Predictions of a model fitted to DFT (not first-principles results).

ML-HSE06 + spin-orbit coupling run on GaAs₁₋ₓSbₓ (x = 0.625)/AlAs₁₋ₓSbₓ (x = 0.6875) heterostructure, (001) orientation, at the in-plane lattice constant of InP (remark: this method failed a lab check) finished: valence-band edge of GaAs₀.₃₇₅Sb₀.₆₂₅ above that of AlAs₀.₃₁₂₅Sb₀.₆₈₇₅ = 0.37 eV